{"formula": "LaMnO₂Br", "sg": "C2/m, no. 12", "xc": "ML-r2SCAN+U shifted to the HSE06 gap", "efficiency of an ideal solar cell 0.5 μm thick by direct absorption [%]": 0.1}